Properties predicted by machine learning for possibly hypothetical materials (not calculations).

ML-r²SCAN+rVV10 run on VP₂ (vanadium phosphide) (space group #12), (011) surface plane finished: work function = 5.23 eV
ML-r2SCAN run on ScNiB₃ (scandium nickel boride) (space group #166), (011̄5) surface plane finished: work function = 4.27 eV
ML-PBEsol run on Hf₂ZnN (hafnium zinc nitride) (space group #63), (001) surface plane finished: work function = 3.70 eV
ML-r2SCAN run on CaRhSi₃ (calcium rhodium silicide) (space group #107), (112) surface plane finished: work function = 4.12 eV
ML-PBEsol run on Sc₆CuS₅ (scandium copper sulfide) (space group #164), (0001) surface plane finished: work function = 3.97 eV
ML-r²SCAN+D4 run on Pb3AsTe6 (space group P21/m), (101) surface finished: work function = 4.78 eV
ML-PBEsol run on Sc-Sn compound Sc₅Sn₃ (space group #193), (101̄2) surface plane finished: work function = 3.89 eV
ML-r2SCAN run on Th-Pd compound ThPd₃ (space group #194), (101̄1) surface plane finished: work function = 3.97 eV